{"compound": "Sr5Co3F19", "space_group": "Cm", "method": "ML-r2SCAN+U", "estimated band gap [eV]": 2.31}
{"compound": "lutetium tungsten oxide Lu6WO12", "space_group": "R-3, #148", "system": "substitutional fluorine on the oxygen site (F_O)", "method": "ML-r2SCAN with HSE06 band edges", "remark": "further charges may be stable", "transition level above valence band (+1/0) [eV]": 3.45}
{"compound": "Ru(0001)/Ca-terminated orthorhombic perovskite-type CaTiO3(010)", "method": "ML-r2SCAN+rVV10 with HSE06 band edges", "electron barrier [eV]": 1.05}
{"compound": "CuZn(110) on Ta2C(0001) (anti-CdI2 structure)", "method": "ML-r2SCAN+rVV10", "remark": "this method failed a lab check", "work of separation [J/m²]": 4.19}
{"compound": "Ba3AlSi3", "space_group": "C2/m", "method": "ML-r2SCAN", "estimated band gap [eV]": 0.00}
{"compound": "Hf-Ni-Pt compound Hf4Ni3Pt", "space_group": "I-43m, #217", "system": "(211) surface plane", "method": "ML-r2SCAN", "work function [eV]": 3.83}
{"compound": "Rh-Ni-Ga compound Rh5NiGa4", "space_group": "P4/mmm, #123", "method": "ML-r2SCAN", "plasma frequency [eV]": 3.46}
{"compound": "platinum titanium silicide Pt2TiSi", "space_group": "Fm-3m, #225", "method": "ML-PBEsol", "estimated band gap [eV]": 0.00}
{"compound": "tantalum ruthenium antimonide TaRuSb", "space_group": "F-43m, #216", "system": "(100) surface plane", "method": "ML-r2SCAN+rVV10", "surface energy [J/m2]": 2.59}
{"compound": "ZnCaAsI", "space_group": "R-3m, #166", "method": "ML-HSE06", "estimated band gap [eV]": 1.44}
{"compound": "GaAs0.125Sb0.875/In0.0625Ga0.9375As on InP(001)", "method": "ML-HSE06 + spin-orbit coupling", "remark": "this method failed a lab check", "electron barrier from the first layer into the second [eV]": -0.61}
{"compound": "In2TeO4", "space_group": "I4/m", "system": "(100) surface, from the bulk band edges", "method": "ML-r2SCAN+rVV10", "ionization energy [eV]": 5.70}
{"compound": "ZnBeTe2", "space_group": "Pmc21", "method": "ML-r2SCAN", "estimated band gap [eV]": 2.13}
{"compound": "film of a-La2Sr2O5 on In2AsP", "method": "ML-r2SCAN with hybrid band edges", "remark": "a learned potential made the glass; this method failed a lab check", "electron barrier [eV]": 2.46}
{"compound": "GaAs0.875Sb0.125–Al0.875Ga0.125As0.75Sb0.25 heterointerface, coherently strained to (001)-oriented GaAs", "method": "ML-HSE06 + spin-orbit coupling", "remark": "this method failed a lab check", "hole barrier from the first layer into the second [eV]": 0.25}
{"compound": "RuTe2(100) [Pa-3]/MoO2(100) [P42/mnm]", "method": "ML-r2SCAN+rVV10", "remark": "this method failed a lab check", "work of separation [J/m²]": 0.75}
{"compound": "Tm3Al5O12", "space_group": "Ia-3d", "method": "ML-r2SCAN", "hole mass [m_e]": 4.2}
{"compound": "Zr2NbWIO9", "space_group": "C2", "method": "ML-r2SCAN+rVV10", "mean electron mass [m_e]": 1.69}
{"compound": "SrLaInSn", "space_group": "Amm2", "method": "ML-r2SCAN", "estimated band gap [eV]": 0.00}
{"compound": "amorphous yttrium aluminum oxynitride (Y0.88Al0.12O0.83N0.447)", "method": "ML-r2SCAN", "remark": "a learned potential made the glass", "static dielectric constant": 19.7}
{"compound": "amorphous Hf91Cr9 oxide", "method": "ML-r2SCAN", "remark": "a learned potential made the glass", "static dielectric constant": 18.9}
{"compound": "CoS2Br6", "space_group": "P-1, #2", "system": "(-212) surface plane", "method": "ML-r2SCAN+rVV10", "surface energy [J/m2]": 0.18}
{"compound": "amorphous Zn0.56Al0.34Si0.1O1.27", "method": "ML-r2SCAN+rVV10", "remark": "a learned potential made the glass", "formation energy [eV/atom]": -2.36}
{"compound": "Ho-Ag-Sn compound Ho3Ag4Sn4", "space_group": "Immm, #71", "method": "ML-r2SCAN", "remark": "4f levels left out", "estimated band gap [eV]": 0.00}